Machine-learning estimates, not calculations

surrogate HSE06 run on 4H-SiC, nearest-neighbour configuration of Cd substituting for C and Se at a site normally held by C finished: binding energy of the complex formed via Cd_C(-2) + Se_C(+2) → Cd_C–Se_C(0) = 1.62 eV
ML-predicted HSE06 run on monoclinic HfO2, nearest-neighbour pair of In on the Hf sublattice and Cd on the Hf sublattice (remark: shallow levels aren't counted) finished: ε(+1/0) above the valence band maximum = 0.29 eV